Surrogate-model predictions

3C-SiC, complex of a C vacancy and a Ni interstitial by ML-predicted HSE06 → neutral-state association energy 1.9 eV
α-Al2O3, Be on Al's site next to Hf on Al's site by ML-HSE06 → binding energy (attraction positive) for Be_Al(-1) + Hf_Al(+1) → Be_Al–Hf_Al(0) 0.83 eV